# Estimates from a network trained on simulations for known or invented materials (not simulated directly)

With ML-r2SCAN+rVV10, we obtain for AcYSe₂ [R3̄m, No. 166] an absorption cross section per particle volume (C_abs/V) for a small sphere immersed in water, 400 to 700 nm of 44.9 μm²/μm³.